Estimated by a model fitted to DFT

## Fm3̄m Pt (111) deposited on I4/mmm Sr₂TiO₄ (001)
surrogate r2SCAN+rVV10 results
remark: this method failed a lab check: work of separation
interface separation energy: 1.22 J/m^2

## P6₃/mmc Sr (101̄0) deposited on R3̄m Ba₃P₂O₈ (011̄5)
surrogate r2SCAN+rVV10 results
remark: this method failed a lab check: work of separation
interface separation energy: 0.83 J/m^2

## P2₁/c MoO₂ (101̄) deposited on P4₂/mnm Bi₂MgO₆ (101)
surrogate r2SCAN+rVV10 results
remark: this method failed a lab check: work of separation
interface separation energy: 2.77 J/m^2

## P3₁21 GaAsO₄ (0001) deposited on R3̄ La₄Ti₃O₁₂ (0001)
surrogate r2SCAN+rVV10 results
interface separation energy: 1.97 J/m^2

## film of Mg (0001) on NaTaO₃ (010) (orthorhombic perovskite structure)
surrogate r2SCAN+rVV10 results
remark: this method failed a lab check: a work of adhesion's change between two substrates
work of interfacial separation per unit area: 0.65 J/m^2

## P6̄m2 ZrTe (101̄0) deposited on P4₂/mnm RuO₂ (100)
surrogate r2SCAN+rVV10 results
interface separation energy: 0.44 J/m^2

## Im-3m Ta(100) on Fm-3m KCl(100)
surrogate r2SCAN+rVV10 results
remark: this method failed a lab check: work of separation
interface separation energy: 0.43 J/m^2

## Fd3̄m ZrMo₂ (110) deposited on Pm3̄m RuAl (110)
surrogate r2SCAN+rVV10 results
interface separation energy: 4.59 J/m^2

## Pm3̄m PrHg (111) deposited on P6₃/mmc WS₂ (0001)
surrogate r2SCAN+rVV10 results
remark: this method failed a lab check: work of separation
interface separation energy: 1.17 J/m^2

## Pm3̄m CsAu (110) deposited on P4₂/mnm GeO₂ (100)
surrogate r2SCAN+rVV10 results
interface separation energy: 0.6 J/m^2

## P3̄m1 HfS₂ (0001) deposited on R3̄ CaSnO₃ (011̄2)
surrogate r2SCAN+rVV10 results
interface separation energy: 0.4 J/m^2

## C2/m CuAl (112̄) deposited on P6/mmm FeSn (202̄1)
surrogate r2SCAN+rVV10 results
interface separation energy: 2.29 J/m^2

## Im3̄m Ta (110) deposited on P6₃/mmc Ti₂GaC (0001)
surrogate r2SCAN+rVV10 results
interface separation energy: 4.85 J/m^2

## Cmcm TaB (111) deposited on P4₂/mnm Ti₂N (111)
surrogate r2SCAN+rVV10 results
interface separation energy: 4.52 J/m^2

## film of V (110) on PtSi (210) (MnP structure)
surrogate r2SCAN+rVV10 results
remark: this method has passed no lab check, and failed one on pairs that react
work of interfacial separation per unit area: 3.86 J/m^2

## P2₁3 PdGa (110) deposited on P2₁/c As₂S₃ (010)
surrogate r2SCAN+rVV10 results
remark: this method failed a lab check: work of separation
interface separation energy: 0.77 J/m^2